Crystal; Theory; Remark; Static relative permittivity ε_r
Si0.79Al0.14Zn0.07O1.86 glass; ML-r²SCAN; a learned potential made the glass; 4.51
HfSiZrOxNy glass (Hf:Si:Zr = 83:9:8, O:N = 50:50); ML-r²SCAN; a learned potential made the glass; 23.7
Ta0.46Si0.31Al0.23O2.115 glass; ML-r²SCAN; a learned potential made the glass; 9.1
amorphous Si52C38N10 at 2.288 g/cm³; ML-r²SCAN; a learned potential made the glass; 11.5
Pb0.41La0.26Zr0.25Hf0.08O1.46 glass; ML-r²SCAN; a learned potential made the glass; 22.6
SiLaCaOxNy glass (Si:La:Ca = 55:23:22, O:N = 52:48); ML-r²SCAN; a learned potential made the glass; 14.0
amorphous Si52B35Rb13 oxide; ML-r²SCAN; a learned potential made the glass; 4.63
Y0.54B0.46O1.5 glass; ML-r²SCAN; a learned potential made the glass; 12.3
amorphous Ta73Hf14Mg13 oxide; ML-r²SCAN; a learned potential made the glass; 17.9
Sn0.81In0.11W0.08O2.025 glass; ML-r²SCAN; a learned potential made the glass; 15.0
BSiOxNy glass (B:Si = 63:37, O:N = 70:30); ML-r²SCAN; a learned potential made the glass; 4.22
Ta0.68Al0.14Ca0.14Ba0.04O2.09 glass; ML-r²SCAN; a learned potential made the glass; 15.8